Estimated by a model fitted to DFT

Q: What does ML-r2SCAN+rVV10 give for a trigonal Tm$_2$O$_2$S(01$\bar{1}$1)/orthorhombic Si$_2$N$_2$O(110) stack?
A: The work of separation is 1.83 J m⁻².